Estimated by a model fitted to DFT

At the estimated r2SCAN+rVV10 level, hexagonal LiPd (0001) on top of cubic SrMg (111) shows an interfacial work of separation of 2.66 J/m².